Predictions of a model fitted to DFT for real and hypothetical materials (not first-principles results).

tetragonal MnPt<sub>2</sub>Rh<sub>5</sub> (I4/mmm); ML-r2SCAN; estimated band gap E<sub>g</sub> 0.00 eV
orthorhombic Au<sub>9</sub>Mn<sub>2</sub>W (Cmc2<sub>1</sub>); ML-r2SCAN, from the Fermi surface; mean plasma energy ħω_p 3.47 eV